According to ML-r2SCAN, As2 Co2 Sr1 Zr1 (P6_3/mmc, No. 194) has a predicted band-gap energy of 0.00 eV.
At the ML-r2SCAN level, Ca2 Co1 O8 Ra2 Ti1 (Pnma, No. 62) shows a predicted band-gap energy of 0.91 eV.